Surrogate-model predictions

Calculations on Mg on La's site next to Ti on La's site in hexagonal La2O3 with ML-estimated HSE06 (remark: shallow levels aren't counted) yield a -1/-2 level, VBM-referenced of 4.51 eV.
Calculations on one Ni atom in an interstitial position directly beside Be on the In sublattice in zinc-blende InP with ML-HSE06 (remark: shallow levels aren't counted) yield a +1/0 level relative to the VBM of 0.65 eV.
Calculations on niobium substituting for yttrium paired with an extra, interstitial cobalt atom in bixbyite Y2O3 with estimated HSE06 (remark: shallow levels aren't counted) yield a +4/+3 level relative to the VBM of 1.64 eV.
Calculations on a vacancy left by a missing O atom directly beside one K atom in place of a host Zr atom in monoclinic ZrO2 (P21/c) with ML-predicted HSE06 (remark: shallow levels aren't counted) yield a -2/-3 thermodynamic level (from VBM) of 5.14 eV.
With surrogate HSE06, we obtain for C on Hf's site next to W on Hf's site in polar orthorhombic HfO2 (Pca21) (remark: shallow levels aren't counted) a +4/+3 thermodynamic level (from VBM) of 0.36 eV.
With ML-predicted HSE06, we obtain for As on Si's site next to Mg on Si's site in 4H-SiC (P63mc) (remark: shallow levels aren't counted) a location of ε(+1/0) above the valence band edge of 0.31 eV.
Calculations on an empty O lattice site adjacent to the Sr-on-Al substitution in θ-Al2O3 with ML-HSE06 (remark: shallow levels aren't counted) yield a +1/-1 ionization level above the VBM of 4.26 eV.
Calculations on Ga on the N site next to a Si vacancy in beta-Si3N4 with surrogate HSE06 (remark: shallow levels aren't counted) yield a (+1/0) level measured from the valence band maximum of 1.31 eV.
With surrogate HSE06, we obtain for the As_O-Nb_Si complex in α-quartz SiO2 (P3221) (remark: shallow levels aren't counted) a +3/+2 ionization level above the VBM of 0.74 eV.
With estimated HSE06, we obtain for the nearest-neighbour pair of one F atom in an interstitial position and Li on the B sublattice in zinc-blende BAs (remark: shallow levels aren't counted) a -2/-3 thermodynamic level (from VBM) of 1.69 eV.
Calculations on Ca at a site normally held by Zr in the first coordination shell of the Ag-on-Hf substitution in Hf0.5Zr0.5O2 in hafnia's polar orthorhombic form, with Hf and Zr in alternate (001) planes with surrogate HSE06 (remark: shallow levels aren't counted) yield a E(0/-1) − E_VBM of 0.81 eV.
Calculations on the Ga-on-In substitution as a nearest neighbour of substitutional Lu on the In site in bixbyite In2O3 (Ia-3) with ML-estimated HSE06 (remark: shallow levels aren't counted) yield a +1/0 thermodynamic level (from VBM) of 0.35 eV.